Machine-learning estimates, not calculations

HfO2 (space group Pca21), Re on Hf's site next to interstitial F by estimated hybrid DFT (HSE06) => E<sub>b</sub> (positive = bound) for Re<sub>Hf</sub><sup>2-</sup> + F<sub>i</sub><sup>-</sup> ⇌ (Re<sub>Hf</sub>–F<sub>i</sub>)<sup>3-</sup> -0.02 eV
anatase TiO2 (space group I41/amd), Y on Ti's site next to interstitial Cu by ML-predicted hybrid DFT (HSE06) => E<sub>b</sub> (positive = bound) for neutral pair from neutral constituents 2.81 eV
diamond cubic Si (space group Fd-3m), Pt on Si's site next to vanadium (V, which isn't a vacancy) on Si's site by estimated hybrid DFT (HSE06) => E<sub>b</sub> (positive = bound) for neutral pair from neutral constituents 1.06 eV
alpha-quartz germanium(IV) oxide, Se incorporated on the O sublattice adjacent to an interstitial N atom by ML-predicted hybrid DFT (HSE06) => E<sub>b</sub> (positive = bound) for Se<sub>O</sub><sup>0</sup> + N<sub>i</sub><sup>2-</sup> ⇌ (Se<sub>O</sub>–N<sub>i</sub>)<sup>2-</sup> 0.49 eV
zinc-blende gallium monoarsenide (space group F-43m), Cl incorporated on the As sublattice adjacent to S incorporated on the As sublattice by ML-predicted hybrid DFT (HSE06) => E<sub>b</sub> (positive = bound) for Cl<sub>As</sub><sup>2+</sup> + S<sub>As</sub><sup>+</sup> ⇌ (Cl<sub>As</sub>–S<sub>As</sub>)<sup>3+</sup> -0.45 eV
HfSiO4 (space group I41/amd), Cu on Hf's site next to Sn on Si's site by ML-predicted hybrid DFT (HSE06) => E<sub>b</sub> (positive = bound) for Cu<sub>Hf</sub><sup>3-</sup> + Sn<sub>Si</sub><sup>2-</sup> ⇌ (Cu<sub>Hf</sub>–Sn<sub>Si</sub>)<sup>5-</sup> -1.08 eV
monoclinic gallium sesquioxide, Be incorporated on the Ga sublattice adjacent to Br incorporated on the O sublattice by ML-predicted hybrid DFT (HSE06) => E<sub>b</sub> (positive = bound) for neutral pair from neutral constituents 4.33 eV
α-aluminum(III) oxide (space group R-3c), Fe incorporated on the Al sublattice adjacent to an interstitial Mn atom by ML-predicted hybrid DFT (HSE06) => E<sub>b</sub> (positive = bound) for Fe<sub>Al</sub><sup>-</sup> + Mn<sub>i</sub><sup>-</sup> ⇌ (Fe<sub>Al</sub>–Mn<sub>i</sub>)<sup>2-</sup> 1 eV